AlBO4 (P-1) | ML-r2SCAN+rVV10 | predicted energy band gap: 4.75 eV
URbCs2Se4 (P2/m), bromine at the selenium position, under the most favorable growth conditions for the defect | ML-r2SCAN+rVV10 with HSE06 band edges (remark: further charges may be stable) | midgap formation energy: 0.08 eV